{"compound": "CLa16O72Si23(001) surface", "space_group": "Cm, No. 8", "method": "ML-DFT-r2SCAN", "γ_surf [J/m^2]": 0.93}
{"compound": "CaPtO3", "space_group": "Cmcm", "system": "(130) surface, from the bulk band edges", "method": "ML-DFT-r2SCAN", "VBM depth below vacuum [eV]": 4.41}
{"compound": "RuV2O5", "space_group": "Cc", "method": "ML-r2SCAN+U", "predicted band-gap energy [eV]": 0.10}
{"compound": "MoO4Sr", "space_group": "P2_1/c, No. 14", "system": "oxygen vacancy defect", "method": "ML-DD-RSH-CAM", "remark": "further charges may be stable", "trap level Et − Ev (+/0) [eV]": 5.55}
{"compound": "AlB2O6Sb", "space_group": "R-3, No. 148", "method": "ML-DFT-r2SCAN", "bulk modulus K [GPa]": 178}
{"compound": "Ta0.48Al0.3Y0.18Sc0.04O0.99N0.66 glass", "method": "an ML model of a learned potential", "dens. [g/cm^3]": 6.09}
{"compound": "AsP3Si2Sr2(210) surface", "space_group": "C2, No. 5", "system": "from the bulk band edges", "method": "ML-DFT-HSE06", "VBM depth below vacuum [eV]": 4.58}
{"compound": "Bi2Se3 monolayer contacted by Ag(110)", "method": "ML-r2SCAN+rVV10 with HSE06 band edges", "remark": "this method failed a lab check", "n-type SBH [eV]": -0.89}
{"compound": "amorphous Si49B40Li11 oxide", "method": "ML-r2SCAN+rVV10", "remark": "a learned potential made the glass", "ΔE_form [eV/atom]": -2.77}
{"compound": "Y2O3-TiO2 glass (molar ratio 40.8:59.2)", "method": "ML-DFT-r2SCAN", "remark": "a learned potential made the glass", "energy of formation per atom [eV/atom]": -3.32}
{"compound": "crystalline Mo3WC4 on amorphous HfSiO4", "method": "ML-DFT-r2SCAN", "remark": "a learned potential made the glass", "work of adhesion Wad for rigid separation [J/m^2]": 0.74}
{"compound": "In2O3-SnO2-Ga2O3 glass (37.4 mol% SnO2 and 6.5 mol% Ga2O3, balance In2O3)", "method": "ML-DFT-r2SCAN", "remark": "a learned potential made the glass", "static k value": 15.6}